Surrogate-model predictions

At the ML-HSE06 hybrid DFT level, interstitial vanadium (V, which isn't a vacancy) next to interstitial vanadium (V, which isn't a vacancy) in wurtzite GaN in P63mc shows a complex binding energy (positive if bound) for vanadium$_{\mathrm{i}}^{0}$ + vanadium$_{\mathrm{i}}^{0}$ -> (vanadium$_{\mathrm{i}}$-vanadium$_{\mathrm{i}}$)$^{0}$ of 1.74 eV. At the ML-HSE06 level, Cu on Zn's site next to Ge on Zn's site in B4 ZnO shows a pair binding energy (Cu_Zn(0) + Ge_Zn(+1) → Cu_Zn–Ge_Zn(+1)) of 0.62 eV.